Estimated by a model fitted to DFT

- m-HfO2, nearest-neighbour pair of Mo at a site normally held by Hf and a single Sr atom replacing Hf: estimated HSE06 pair binding energy for a Fermi level at the host's own trapped hole's level -0.53 eV